A fitted model's guesses for possibly hypothetical materials:

Within ML-r2SCAN, ScSrBS4 (space group P2_1/m) is found to have an electron band mass of 1.11 m_0.